Estimated by a model fitted to DFT

KSmS₂(0001) covered by hexagonal CdSe(0001)A by ML-predicted r²SCAN+rVV10 -> work of separation 0.29 J/m²
Cu₂GeS₃(010) covered by GaS(0001) by ML-predicted r²SCAN+rVV10 -> work of separation 0.21 J/m²
Ti₂GaN(0001) covered by Au(111) by ML-predicted r²SCAN+rVV10 -> work of separation 4.8 J/m²
Fm-3m Rb2SnCl6(100) on P42/nmc HfO2(001) by ML-predicted r²SCAN+rVV10 -> work of separation 0.26 J/m²
InN(112̄0) covered by BaSiO₃(001) by ML-predicted r²SCAN+rVV10 -> work of separation 0.81 J/m²
Fm-3m Al(111) on Cmc21 Mg2PN3(100) by ML-predicted r²SCAN+rVV10 (remark: this method failed a lab check: work of separation) -> work of separation 1.38 J/m²
CrB(021) covered by hexagonal Co(0001) by ML-predicted r²SCAN+rVV10 -> work of separation 5.54 J/m²
P63/mmc Co(10-11) on I4/mmm Ca4Sb2O(001) by ML-predicted r²SCAN+rVV10 (remark: this method failed a lab check: work of separation) -> work of separation 1.56 J/m²
HfB₁₂(110) covered by Ti(101̄1) by ML-predicted r²SCAN+rVV10 -> work of separation 6.12 J/m²
BaSnO₃(100) covered by NbIr(100) by ML-predicted r²SCAN+rVV10 (remark: this method failed a lab check: work of separation) -> work of separation 3.05 J/m²
Ti(101̄0) covered by ScPt₃(100) by ML-predicted r²SCAN+rVV10 -> work of separation 5.78 J/m²
TlAgTe(100) covered by Os(0001) by ML-predicted r²SCAN+rVV10 (remark: this method failed a lab check: work of separation) -> work of separation 1.59 J/m²
P-6m2 WN(10-10) on Pm-3m PrCd(111) by ML-predicted r²SCAN+rVV10 -> work of separation 2.16 J/m²
InP(110) covered by Be(0001) by ML-predicted r²SCAN+rVV10 (remark: this method failed a lab check: work of separation) -> work of separation 1.24 J/m²
Sn(100) in contact with Al-terminated AlB₂(0001) (aluminium diboride structure) by ML-predicted r²SCAN+rVV10 (remark: this method has passed no lab check, and failed one on pairs that react) -> work of separation 1.23 J/m²
SnO₂(110) covered by CoSn(101̄0) by ML-predicted r²SCAN+rVV10 (remark: this method failed a lab check: work of separation) -> work of separation 1.51 J/m²
Ta(110) in contact with Mg-terminated MgB₂(0001) (aluminium diboride structure) by ML-predicted r²SCAN+rVV10 (remark: this method has passed no lab check, and failed one on pairs that react) -> work of separation 3.07 J/m²
C2/m Ni3Sn4(001) on Ibam SiSe2(010) by ML-predicted r²SCAN+rVV10 (remark: this method failed a lab check: work of separation) -> work of separation 0.46 J/m²
Cu₃VS₄(110) covered by SiC(110) [F4̄3m] by ML-predicted r²SCAN+rVV10 -> work of separation 1.38 J/m²
CaO₂H₂(0001) covered by SrF₂(111) by ML-predicted r²SCAN+rVV10 -> work of separation 0.42 J/m²
LaOCl(001) covered by NiS(112̄0) by ML-predicted r²SCAN+rVV10 (remark: this method failed a lab check: work of separation) -> work of separation 0.29 J/m²
RbLuS₂(0001) covered by V(100) by ML-predicted r²SCAN+rVV10 (remark: this method failed a lab check: work of separation) -> work of separation 0.28 J/m²
Hf(0001) in contact with IrO₂(101) (rutile structure) by ML-predicted r²SCAN+rVV10 (remark: this method has passed no lab check, and failed one on pairs that react) -> work of separation 6.34 J/m²
Fm-3m ThP(100) on P63mc InN(10-10) by ML-predicted r²SCAN+rVV10 (remark: this method failed a lab check: work of separation) -> work of separation 1.68 J/m²
ZrNi₃(0001) covered by Li(110) by ML-predicted r²SCAN+rVV10 -> work of separation 2.19 J/m²
MgB₂(101̄1) covered by ZrRu(110) by ML-predicted r²SCAN+rVV10 -> work of separation 3.28 J/m²
Tc(101̄0) covered by InTe(100) by ML-predicted r²SCAN+rVV10 -> work of separation 2.15 J/m²
Pm-3n Nb3Ge(100) on R-3c Ga2O3(01-12) by ML-predicted r²SCAN+rVV10 (remark: this method failed a lab check: work of separation) -> work of separation 3.07 J/m²
P42/mnm CrO2(110) on Pm-3m Na3OCl(110) by ML-predicted r²SCAN+rVV10 (remark: this method failed a lab check: work of separation) -> work of separation 1.07 J/m²
MnS(100) covered by Ga(100) by ML-predicted r²SCAN+rVV10 (remark: this method failed a lab check: work of separation) -> work of separation 0.67 J/m²
CdAs₂O₆(101̄1) covered by V₃Ge(110) by ML-predicted r²SCAN+rVV10 (remark: this method failed a lab check: work of separation) -> work of separation 4.33 J/m²
monoclinic MoTe₂(001) covered by Ag(110) by ML-predicted r²SCAN+rVV10 -> work of separation 0.93 J/m²